Compound & Symmetry & Theory & CBM effective mass [m0] \\
\hline
Cd2Se3S & Pc & ML-r2SCAN+rVV10 & 0.33 \\
lithium tetrafluoroborate & Pnma, orthorhombic & ML-r2SCAN & 0.72 \\
CdZn$_{3}$B$_{6}$O$_{13}$ & R3m, rhombohedral & ML-r2SCAN & 0.55 \\
C$_{8}$H$_{30}$N$_{4}$S$_{24}$Sc$_{2}$ & P$\bar{1}$, triclinic & ML-r2SCAN+rVV10 & 3.6 \\
DyCo(CO)$_{6}$ & P6$_{3}$/mmc, hexagonal & ML-r2SCAN & 2.27 \\
Na2AgTe4RuF4 & Cc & ML-r2SCAN & 2.47 \\
Cs5Br4Cl & Immm & ML-r2SCAN+rVV10 & 0.40 \\
La$_{3}$TiO$_{6}$ & Cmc2$_{1}$, orthorhombic & ML-r2SCAN+U & 2.13 \\
Y$_{2}$AgCuO$_{4}$ & R$\bar{3}$m, rhombohedral & ML-r2SCAN & 0.84 \\
KBaCoH$_{6}$ & F$\bar{4}$3m, cubic & ML-r2SCAN & 0.98 \\
Rb$_{2}$TlBrF$_{6}$ & R3, rhombohedral & ML-r2SCAN & 1.33 \\
AuC6N2H18F2 & C2/m & ML-r2SCAN+rVV10 & 1.58 \\
GeMo2O5 & C2/c & ML-r2SCAN+U & 1.21 \\
Yb2O2S & P-3m1 & ML-r2SCAN & 16.8 \\
IrSe$_{2}$F & P3m1, trigonal & ML-r2SCAN+rVV10 & 0.60 \\
lutetium hafnate & Fd$\bar{3}$m, cubic & ML-r2SCAN+rVV10 & 0.56 \\